- orthorhombic Y2Sc3Zn5Ga5 (Ima2): ML-r²SCAN R(650 nm) 56 %
- hexagonal La6Al2Ge (P-62m): ML-r²SCAN R(650 nm) 61 %
- rhombohedral Sr2Zr6GaZn (R-3m): ML-r²SCAN R(650 nm) 55 %
- rhombohedral Sc3Pt4Ga (R-3m): ML-r²SCAN R(650 nm) 68 %
- V3Ni (Fm-3m): ML-r²SCAN R(650 nm) 65 %
- tetragonal ZrCuNiSi2 (I4/mmm): ML-r²SCAN R(650 nm) 51 %
- Na4Pd2Rh3O3 (P63/mmc): ML-r²SCAN R(650 nm) 48 %
- tetragonal SrYGe3 (I4mm): ML-r²SCAN R(650 nm) 53 %
- ScGa2Te4 (P-42m): ML-r2SCAN+rVV10 R(650 nm) 27 %
- orthorhombic Y3Ir2Zn2 (Cmmm): ML-r²SCAN R(650 nm) 56 %
- tetragonal ZrPtIn2 (P4/mmm): ML-r²SCAN R(650 nm) 51 %
- orthorhombic Ti4BiIr3Pd2Rh2 (Pmma): ML-r²SCAN R(650 nm) 55 %
- tetragonal HfCr9Zn2 (P4/mmm): ML-r²SCAN R(650 nm) 52 %
- CaPd3Sn2 (C2/c): ML-r2SCAN+rVV10 R(650 nm) 58 %
- monoclinic Ti2CuHfC (C2): ML-r²SCAN R(650 nm) 49 %
- rhombohedral Rh6Bi (R-3m): ML-r²SCAN R(650 nm) 72 %